Estimated by a model fitted to DFT

| formula | theory | remark | result |
|---|---|---|---|
| Pnnm CrB4(101) on P63/mmc NiSb(10-10) | ML-predicted r²SCAN+rVV10 | - | work of interfacial separation 1.6 J m⁻² |
| Pt(111)/Mo-terminated cubic perovskite-type SrMoO3(001) stack | ML-predicted r²SCAN+rVV10 | this method has passed no lab check, and failed one on pairs that react | work of separation (WoS) 2.4 J m⁻² |
| cubic YH2(110) on a tetragonal MnAl(001) substrate | ML-predicted r²SCAN+rVV10 | - | work of interfacial separation 2.2 J m⁻² |
| cubic PtAl(111) on a B2 TiTc(111) substrate | ML-predicted r²SCAN+rVV10 | - | work of interfacial separation 4.8 J m⁻² |
| C2/c ZnSiO3(110) on Pbcn AlTaO4(010) | ML-predicted r²SCAN+rVV10 | - | work of interfacial separation 1.1 J m⁻² |
| fcc Co(111) on a hexagonal VP(10-10) substrate | ML-predicted r²SCAN+rVV10 | - | work of interfacial separation 3.3 J m⁻² |
| P-3m1 Ta2C(01-11) on I4/mmm Y2BiO2(103) | ML-predicted r²SCAN+rVV10 | - | work of interfacial separation 2 J m⁻² |
| cubic SrN2O6(100) on a tetragonal AlInP2(001) [zincblende (100)] substrate | ML-predicted r²SCAN+rVV10 | - | work of interfacial separation 0.3 J m⁻² |
| Pm-3m YMg(100) on Cmcm TiSi2(010) | ML-predicted r²SCAN+rVV10 | - | work of interfacial separation 3 J m⁻² |
| Al(111)/orthorhombic perovskite-type YAlO3(001) stack | ML-predicted r²SCAN+rVV10 | this method failed a lab check: a work of adhesion's change between two substrates | work of separation (WoS) 1.3 J m⁻² |
| cubic NdB6(111) on a cubic NaBr(100) substrate | ML-predicted r²SCAN+rVV10 | this method failed a lab check: work of separation | work of interfacial separation 0.4 J m⁻² |
| Cr(110) on Ta3N5(011) (pseudobrookite structure) | ML-predicted r²SCAN+rVV10 | this method failed its lab check | work of separation (WoS) 2.5 J m⁻² |
| TiN(001) on Ti-ended PbTiO3(100) (tetragonal perovskite structure) | ML-predicted r²SCAN+rVV10 | this method failed a lab check: a work of adhesion's change between two substrates | work of separation (WoS) 1.8 J m⁻² |
| Pm-3m HoTl(111) on Fm-3m BaO(100) | ML-predicted r²SCAN+rVV10 | this method failed a lab check: work of separation | work of interfacial separation 1.1 J m⁻² |
| cubic Rb2Te(111) on a tetragonal HfO2(101) substrate | ML-predicted r²SCAN+rVV10 | - | work of interfacial separation 0.3 J m⁻² |
| Pm-3m VRh3(100) on Fm-3m Co2FeSi(110) | ML-predicted r²SCAN+rVV10 | - | work of interfacial separation 5 J m⁻² |
| grossite CaAl4O7(100) on a cubic Li2S(111) substrate | ML-predicted r²SCAN+rVV10 | - | work of interfacial separation 0.9 J m⁻² |
| P63/mmc PtSb(10-11) on Fm-3m TiC(100) | ML-predicted r²SCAN+rVV10 | - | work of interfacial separation 2.1 J m⁻² |
| CuAu(101) on Al-ended AlB2(0001) (aluminium diboride structure) | ML-predicted r²SCAN+rVV10 | this method has passed no lab check, and failed one on pairs that react | work of separation (WoS) 2.9 J m⁻² |
| Ca(111)/SiC(11−20) (4H type) stack | ML-predicted r²SCAN+rVV10 | this method failed its lab check | work of separation (WoS) 2.5 J m⁻² |
| P-3m1 PtSe2(0001) on Fd-3m C(110) | ML-predicted r²SCAN+rVV10 | this method failed a lab check: work of separation | work of interfacial separation 0.6 J m⁻² |
| zinc-blende ZnTe(100) on a cubic BaZrO3(100) substrate | ML-predicted r²SCAN+rVV10 | - | work of interfacial separation 1 J m⁻² |
| tetragonal YB4(100) on a hexagonal Tc(0001) substrate | ML-predicted r²SCAN+rVV10 | - | work of interfacial separation 3.1 J m⁻² |
| tetragonal Zr2Ni(110) on a CaCu5-type ThIr5(0001) substrate | ML-predicted r²SCAN+rVV10 | - | work of interfacial separation 6.8 J m⁻² |